Surrogate-model predictions

According to estimated r2SCAN+rVV10, hexagonal Ru(0001) with an orthorhombic MoP₂(010) overlayer has a W_sep of 3.27 J/m^2. According to estimated r2SCAN+rVV10, scheelite-type ZrGeO₄(112) with a hexagonal NbSe₂(0001) overlayer (remark: this method failed a lab check: work of separation) has a W_sep of 0.45 J/m^2. At the estimated r2SCAN+rVV10 level, hexagonal MnTe(10-12) with an orthorhombic ZrSi(111) overlayer (remark: this method failed a lab check: work of separation) shows a W_sep of 1.29 J/m^2. At the estimated r2SCAN+rVV10 level, R-3c ScBO3(10-14) on R-3 CaMgC2O6(10-14) shows a W_sep of 1.75 J/m^2. According to estimated r2SCAN+rVV10, cubic RuGe(100) with a tetragonal Ti₅Si₄(001) overlayer (remark: this method failed a lab check: work of separation) has a W_sep of 3.97 J/m^2. At the estimated r2SCAN+rVV10 level, Y(0001)/Mo₅Si₃(101) (remark: this method has passed no lab check, and failed one on pairs that react) shows a W_sep of 3.55 J/m^2. According to estimated r2SCAN+rVV10, I-4 Ni3P(100) on P-6m2 TaN(10-10) has a W_sep of 2.06 J/m^2. According to estimated r2SCAN+rVV10, orthorhombic SrSnO₃(010) with a C49 ZrSi₂(010) overlayer (remark: this method failed a lab check: work of separation) has a W_sep of 2.92 J/m^2. At the estimated r2SCAN+rVV10 level, rutile CoF₂(100) with a bcc W(100) overlayer (remark: this method failed a lab check: work of separation) shows a W_sep of 2.21 J/m^2. According to estimated r2SCAN+rVV10, cubic CaO(100) with a pyrite-type PdSb₂(100) overlayer (remark: this method failed a lab check: work of separation) has a W_sep of 0.54 J/m^2. At the estimated r2SCAN+rVV10 level, P63/mmc Hf2S(0001) on C2/m NiPS3(001) (remark: this method failed a lab check: work of separation) shows a W_sep of 4.05 J/m^2. According to estimated r2SCAN+rVV10, AgMg(110) on SnO2(110) (rutile structure) (remark: this method failed a lab check: a work of adhesion's change between two substrates) has a W_sep of 2.01 J/m^2. At the estimated r2SCAN+rVV10 level, orthorhombic Ba₂ZnAs₂(010) with an orthorhombic Ag₂GeS₃(110) overlayer shows a W_sep of 1.19 J/m^2. At the estimated r2SCAN+rVV10 level, cubic SiC₂N₄(100) with an orthorhombic NbB(010) overlayer (remark: this method failed a lab check: work of separation) shows a W_sep of 2.45 J/m^2. At the estimated r2SCAN+rVV10 level, half-Heusler ZrCoBi(110) with a fcc Al(111) overlayer (remark: this method failed a lab check: work of separation) shows a W_sep of 2.08 J/m^2. According to estimated r2SCAN+rVV10, Pm-3m HfIr3(111) on Pnma IrSi(010) has a W_sep of 4.49 J/m^2.